Estimates for ideal, clean interfaces

| Formula | Method | Work of interfacial separation [J/m²] |
|---|---|---|
| tetragonal Zr3Te (100)/tetragonal SrNb4O6 (001) interface | ML-r2SCAN+rVV10 | 2.17 |
| delafossite PtCoO2 (0001)/hexagonal Mo2GaC (0001) interface | ML-r2SCAN+rVV10 | 6.86 |